According to ML-r2SCAN+rVV10, CaPb2Te2Se [Cmc21] has a hole effective mass of 0.50 m₀.
At the ML-DFT-r2SCAN level, K2Ca3Si3O10 [C2/c] shows a hole effective mass of 7.2 m₀.
At the ML-DFT-r2SCAN level, CaInF3 [R3m] shows a hole effective mass of 2.30 m₀.
At the ML-r2SCAN+rVV10 level, CsRb6Sb2P3 [P1] shows a hole effective mass of 3.05 m₀.
At the ML-DFT-r2SCAN level, Gd4Mg3Sc2O12 [Cmm2] shows a hole effective mass of 2.66 m₀.
According to ML-DFT-r2SCAN, Ca10O(PO4)6 [P-6] has a hole effective mass of 22.6 m₀.
According to ML-r2SCAN+rVV10, Na6Li6MgO7 [R-3] has a hole effective mass of 6.9 m₀.
According to ML-DFT-r2SCAN, Cd8Os3Nb5O28 [P-1] has a hole effective mass of 5.2 m₀.
At the ML-r2SCAN+rVV10 level, CsYSiS4 [P212121] shows a hole effective mass of 2.05 m₀.
At the ML-r2SCAN+rVV10 level, C4HCl2BrO2 [P2_1/c] shows a hole effective mass of 5.2 m₀.
According to ML-r2SCAN+rVV10, Cs4Zr6RhBr17 [P-42_1m] has a hole effective mass of 4.8 m₀.
At the ML-r2SCAN+rVV10 level, Ag2HgZnBr4 [I-42m] shows a hole effective mass of 1.15 m₀.
At the ML-DFT-r2SCAN level, RbTl6Hg2F33 [Pbca] shows a hole effective mass of 14.4 m₀.
According to ML-DFT-r2SCAN, ordered Cs0.8Na0.2F [I4/m] has a hole effective mass of 3.7 m₀.
At the ML-r2SCAN+rVV10 level, C13H13Cl2NO [P2_1] shows a hole effective mass of 9.8 m₀.
According to ML-DFT-r2SCAN, K3TlCu2SeO6 [Cmcm] has a hole effective mass of 2.39 m₀.
At the ML-DFT-r2SCAN level, SrKN [C2/c] shows a hole effective mass of 3.11 m₀.
According to ML-DFT-r2SCAN, RbTh2(VO4)3 [C2/c] has a hole effective mass of 5.6 m₀.
At the ML-DFT-r2SCAN level, CsBaPO4 [P2_1/m] shows a hole effective mass of 8.1 m₀.
According to ML-r2SCAN+U, TaSbO4 [Pc] has a hole effective mass of 2.25 m₀.
According to ML-DFT-r2SCAN, NdHfTaTiO8 [P-1] has a hole effective mass of 3.3 m₀.
According to ML-DFT-r2SCAN, ZnBeSe2 [I-42d] has a hole effective mass of 0.65 m₀.
According to ML-r2SCAN+rVV10, Sr11Ca3Mg3Te2As7P3 [P21/m] has a hole effective mass of 0.76 m₀.
At the ML-HSE06 with spin-orbit coupling where it matters, averaged at 300 K, over all directions level, AlGeTe [R-3m] shows an average hole effective mass (HSE06) of 0.293 m₀.